# Output of a DFT surrogate (not simulated directly)

crystal  symmetry  functional  effective mass of electrons [m0]
NaNCl$_{2}$  C2/c  ML-r²SCAN  2.5